{"compound": "monoclinic tantalum diarsenide (20-1) deposited on tetragonal calcium molybdate (001), lattice match 2", "method": "ML-r2SCAN+rVV10", "potential step due to the interface dipole [eV]": 0.72}
{"compound": "cubic cesium auride (110) deposited on orthorhombic germanium monosulfide (001)", "method": "ML-r2SCAN+rVV10", "potential step due to the interface dipole [eV]": -1.77}
{"compound": "P21/m MoTe2(001) on I41/a CaWO4(112)", "method": "ML-r2SCAN+rVV10", "potential step due to the interface dipole [eV]": -0.27}
{"compound": "hexagonal Ta2AlC (0001) deposited on monoclinic strontium pyroborate (001)", "method": "ML-r2SCAN+rVV10", "potential step due to the interface dipole [eV]": 3.65}
{"compound": "R-3m Cs2O(0001) on Pnma GeSe(100)", "method": "ML-r2SCAN+rVV10", "potential step due to the interface dipole [eV]": -1.94}
{"compound": "orthorhombic Cu2SnTe3 (121) deposited on trigonal magnesium chloride (0001)", "method": "ML-r2SCAN+rVV10", "potential step due to the interface dipole [eV]": 0.07}
{"compound": "tetragonal MgAs4 (101) deposited on hexagonal indium nitride (10-10)", "method": "ML-r2SCAN+rVV10", "potential step due to the interface dipole [eV]": 0.01}
{"compound": "cubic lithium bromide (100) deposited on monoclinic arsenic trisulfide (010)", "method": "ML-r2SCAN+rVV10", "potential step due to the interface dipole [eV]": 0.11}
{"compound": "orthorhombic Ge2ON2 (100) deposited on tetragonal copper aluminum diselenide (110), lattice match 3", "method": "ML-r2SCAN+rVV10", "potential step due to the interface dipole [eV]": 2.57}
{"compound": "cubic TiW (111) [bcc (111)] deposited on hexagonal boron nitride (0001), lattice match 2", "method": "ML-r2SCAN+rVV10", "potential step due to the interface dipole [eV]": 0.89}
{"compound": "Pmc21 ScAlN2(100) [wurtzite (11-20)] on R-3 CaSnO3(0001)", "method": "ML-r2SCAN+rVV10", "potential step due to the interface dipole [eV]": 3.02}
{"compound": "tetragonal ditantalum silicide (112) deposited on rhombohedral copper gallium oxide (11-20)", "method": "ML-r2SCAN+rVV10", "potential step due to the interface dipole [eV]": 0.03}
{"compound": "hexagonal beryllium oxide (10-10) deposited on rhombohedral calcium carbonate (10-14)", "method": "ML-r2SCAN+rVV10", "potential step due to the interface dipole [eV]": 0.60}
{"compound": "monoclinic molybdenum dioxide (10-1) deposited on rock-salt terbium nitride (100)", "method": "ML-r2SCAN+rVV10", "potential step due to the interface dipole [eV]": 1.66}
{"compound": "spinel magnesium orthogermanate (111) deposited on rhombohedral antimony telluride (0001)", "method": "ML-r2SCAN+rVV10", "potential step due to the interface dipole [eV]": 0.21}
{"compound": "triclinic CaGe2O5 (10-1) deposited on cubic barium oxide (100)", "method": "ML-r2SCAN+rVV10", "potential step due to the interface dipole [eV]": 2.49}
{"compound": "bcc niobium (110) deposited on rhombohedral boron (10-11)", "method": "ML-r2SCAN+rVV10", "potential step due to the interface dipole [eV]": 0.19}
{"compound": "trigonal calcium magnesium nitride (0001) deposited on rhombohedral aluminum carbide (0001), lattice match 2", "method": "ML-r2SCAN+rVV10", "potential step due to the interface dipole [eV]": -0.86}
{"compound": "rhombohedral aluminum fluoride (10-14) deposited on antifluorite potassium telluride (110)", "method": "ML-r2SCAN+rVV10", "potential step due to the interface dipole [eV]": 2.77}
{"compound": "P-3m1 TiS2(0001) on P42/mnm SnO2(110)", "method": "ML-r2SCAN+rVV10", "potential step due to the interface dipole [eV]": -0.42}
{"compound": "hcp lutetium (10-10) deposited on rhombohedral indium fluoride (10-14)", "method": "ML-r2SCAN+rVV10", "potential step due to the interface dipole [eV]": -2.00}
{"compound": "tetragonal Ta3B2 (111) deposited on orthorhombic silver sulfate (001)", "method": "ML-r2SCAN+rVV10", "potential step due to the interface dipole [eV]": -0.39}
{"compound": "tetragonal molybdenum disilicide (001) deposited on rhombohedral germanium telluride (11-20)", "method": "ML-r2SCAN+rVV10", "potential step due to the interface dipole [eV]": -0.04}
{"compound": "monoclinic magnesium tungstate (010) deposited on tetragonal copper indium sulfide (101), lattice match 2", "method": "ML-r2SCAN+rVV10", "potential step due to the interface dipole [eV]": -0.55}